According to ML-r²SCAN+U, Fe2RhBiO6 in P21/c, #14 has a largest atomic moment of 3.84 μB.
At the ML-r2SCAN level, Th7Ti7Co7MoN22 in R3m shows a largest atomic moment of 1.80 μB.
According to ML-r2SCAN, CrY2Ir in I-4m2, #119 has a largest atomic moment of 3.30 μB.
At the ML-r2SCAN level, Sc3MnFe2C6 in Amm2 shows a largest atomic moment of 2.37 μB.